## SnGa4S7 (#31)
ML-HSE06 hybrid DFT results
estimated E_gap: 3.35 eV

## Ba2LaInS5 (Cmc21)
ML-DD-r²SCANH with spin-orbit coupling results
estimated E_gap: 3.15 eV